A fitted model's guesses (not simulated directly)

With ML-DFT-HSE06, we obtain for amorphous Ge17Ga9Se36S38 (remark: a learned potential made the glass) a predicted Eg excluding tail states of 2.40 eV.
Calculations on amorphous 55.7Al2O3–18.3Y2O3–26.1SiO2 (mol%) with ML-DFT-r2SCAN (remark: a learned potential made the glass) yield a predicted electronic gap counting tail states of 4.36 eV.
With ML-r2SCAN+D3, we obtain for amorphous As30Ge12Si38Te20 (remark: a learned potential made the glass) a predicted Eg excluding tail states of 1.31 eV.
Calculations on amorphous S78Sc18La4 oxide with ML-DFT-HSE06 (remark: a learned potential made the glass) yield a predicted electronic gap counting tail states of 5.47 eV.
Calculations on amorphous Sb32Se20S48 with ML-DFT-HSE06 (remark: a learned potential made the glass) yield a predicted Eg excluding tail states of 1.78 eV.
Calculations on amorphous Ga7Sb2Se77Te14 with ML-r2SCAN+D3 (remark: a learned potential made the glass) yield a predicted Eg excluding tail states of 1.18 eV.
With ML-DFT-r2SCAN, we obtain for amorphous Sb70Al30 oxynitride with 26% N (remark: a learned potential made the glass) a predicted electronic gap counting tail states of 2.16 eV.
Calculations on amorphous Ga17Se83 with ML-r2SCAN+D3 (remark: a learned potential made the glass) yield a predicted Eg excluding tail states of 1.31 eV.
Calculations on amorphous 68.9SiO2–21.9ZrO2–9.3Sc2O3 (mol%) with ML-DFT-r2SCAN (remark: a learned potential made the glass) yield a predicted electronic gap counting tail states of 4.26 eV.
With ML-r2SCAN+D3, we obtain for amorphous Ge23Si17Se60 (remark: a learned potential made the glass) a predicted Eg excluding tail states of 1.92 eV.
With ML-DFT-HSE06, we obtain for amorphous Sb19Ge19Se62 (remark: a learned potential made the glass) a predicted Eg excluding tail states of 2.16 eV.
With ML-DFT-HSE06, we obtain for amorphous As53Ga4S43 (remark: a learned potential made the glass) a predicted Eg excluding tail states of 2.14 eV.
Calculations on amorphous Si29Se71 with ML-r2SCAN+D3 (remark: a learned potential made the glass) yield a predicted Eg excluding tail states of 2.30 eV.
Calculations on amorphous Ge31Sb20S49 with ML-DFT-HSE06 (remark: a learned potential made the glass) yield a predicted Eg excluding tail states of 1.92 eV.
Calculations on amorphous 79SiO2–21TiO2 (mol%) with ML-DFT-HSE06 (remark: a learned potential made the glass) yield a predicted electronic gap counting tail states of 5.10 eV.
Calculations on amorphous 67GeO2–33SrO (mol%) with ML-DFT-r2SCAN (remark: a learned potential made the glass) yield a predicted electronic gap counting tail states of 3.55 eV.